Estimates, from a fitted model

Columns: ML-estimated Debye temperature θ_D [K]; ML-estimated thermal conductivity [W/(m K)]; ML-estimated volume per atom [Å³/atom]; ML-estimated H_V [HV]; ML-estimated point of fusion [kelvin]
Mg2.94Sr0.06AsN is 540 4.3 15.45 744 1712
PtZnCa3Se6 is 236 0.75 23.7 271 1313
Fe2Ca3O6 is 474 4.7 12.43 609 1791
C4H8OI1.9Br0.1 is 181 1.6 13.15 120 388
ReTaGe is 303 7.6 15.57 939 2228
MnRbIO4F is 242 0.9 16.52 259 916
cubic Os2Hg2S7 (Fd-3m) is 211 2.4 19.61 317 1179
LaAl4Ge2Rh is 372 16 19.03 571 1531
Pt2TiIn7 is 211 13 21.3 346 1109
CuBiFeTe3 is 167 1.1 26.3 149 942
NdPd0.0388Cu0.9312Sb2 is 223 15 23.6 267 1403
NdMn5ClGe6 is 418 2.8 15.96 604 1388
Gd0.84Y0.16PtMg is 213 13 21.4 415 1562
Pt2Cu4Ce is 257 24 15.63 528 1391
tetragonal NdSiBrO3 (P4/nmm) is 367 2.3 16.04 527 1564
ZrPd2Ca is 218 25 19.92 286 1412
C2LuOs3 is 324 13 12.90 1264 2499
Mg0.96Zn0.04F2 is 611 15 10.80 422 1464
Fe0.7Co0.3Sb2S4 is 243 1.2 21.5 160 913
LaAl0.14Ni4.86 is 368 32 14.39 518 1621
Fe3CdAs2 is 282 4.4 15.59 483 1208
CdS0.8Te0.2 is 197 3.3 26.5 114 1499
CaSb2Os2 is 234 10 20.8 522 1784
Nb0.21Mo0.79 is 423 120 15.97 360 2622
TiCoAs (F-43m) is 486 19 14.16 883 1803
Cr2Ni is 509 10 11.69 528 1615
Lu2CoSi8 is 453 14 16.27 917 1470
WVZr is 283 19 17.63 707 2232
Ni13TlNb3Lu is 370 12 13.00 551 1554
Pb2RhHfO6 is 314 2.0 13.09 671 1729
CuCdBaSb2 is 219 2.9 27.4 224 1193
Rh2Lu2C3 is 338 14 13.48 794 1830